Task: estimate the ML-r2SCAN+U and HSE06 result for Al₅Zn₂PO₁₂ (P2₁3, cubic).
Answer: electronic permittivity 3.05

Q: What does ML-r²SCAN give for AgIn3P2Te2 (P-4m2)?
A: The electronic permittivity is 10.4.

Q: What does ML-r2SCAN+U+rVV10 and HSE06 give for Cs₃V₂At₉ (Cmc2₁, orthorhombic)?
A: The electronic permittivity is 4.68.

Task: estimate the ML-r²SCAN result for Tl₂WO₆ (P321, trigonal).
Answer: electronic permittivity by r2SCAN 6.34

Q: What does ML-HSE06 give for BaGa2(P2O7)2 (P-1)?
A: The electronic permittivity is 2.67.

Task: estimate the ML-HSE06 result for BaNpU₂WO₁₂ (P-1, triclinic).
Answer: electronic permittivity 4.10

Task: estimate the ML-HSE06, on the structure from r2SCAN+rVV10 result for CuNbCO₅ (C2/c, monoclinic).
Answer: electronic permittivity in HSE06 4.98

Task: estimate the ML-r²SCAN result for C₁₄H₁₈BrNO₃ (P-1, triclinic).
Answer: electronic permittivity by r2SCAN 2.76